Surrogate-model predictions

crystal	method	remark	result
CdSnP2(101)/AlNbO4(001) stack	estimated r2SCAN+rVV10	-	work of separation per unit area 0.38 J m⁻²
TiW(100) [bcc (100)]/Nb2GaC(0001) stack	estimated r2SCAN+rVV10	-	work of separation per unit area 4.29 J m⁻²
Cmce Ga(111) on Fm-3m Rh(100)	estimated r2SCAN+rVV10	-	work of separation per unit area 4.52 J m⁻²
Mo3Si(110)/PdGa(110) stack	estimated r2SCAN+rVV10	-	work of separation per unit area 4.64 J m⁻²
V3B2(100)/Li3NbO4(100) stack	estimated r2SCAN+rVV10	this method failed a lab check: work of separation	work of separation per unit area 2.13 J m⁻²
TmN(100)/MgH2(110) stack	estimated r2SCAN+rVV10	-	work of separation per unit area 0.71 J m⁻²
Pm-3m CuAu3(110) on Fm-3m K2O(111)	estimated r2SCAN+rVV10	this method failed a lab check: work of separation	work of separation per unit area 0.93 J m⁻²
VTc(100)/PtIn2(111) stack	estimated r2SCAN+rVV10	-	work of separation per unit area 2.75 J m⁻²
Cu2SnTe3(101)/BaMg2Sb2(0001) stack	estimated r2SCAN+rVV10	this method failed a lab check: work of separation	work of separation per unit area 0.64 J m⁻²
MgSiN2(010)/ZnGeN2(010) stack	estimated r2SCAN+rVV10	-	work of separation per unit area 4.35 J m⁻²
Mg(0001)/α-W(111) stack	estimated r2SCAN+rVV10	-	work of separation per unit area 2.85 J m⁻²
Zr(0001)/KPrO2(0001) stack	estimated r2SCAN+rVV10	this method failed a lab check: work of separation	work of separation per unit area 0.44 J m⁻²
LaPb3(110)/As2Se3(010) stack	estimated r2SCAN+rVV10	this method failed a lab check: work of separation	work of separation per unit area 0.75 J m⁻²
VTc(100)/Ni3Si(100) stack	estimated r2SCAN+rVV10	-	work of separation per unit area 5.16 J m⁻²
K(110) deposited on BN(0001) (layered boron nitride type)	estimated r2SCAN+rVV10	this method failed its lab check	interface separation energy 0.2 J m⁻²
Re(0001) deposited on bismite-structured Bi2O3(010)	estimated r2SCAN+rVV10	this method failed a lab check: a work of adhesion's change between two substrates	interface separation energy 1.31 J m⁻²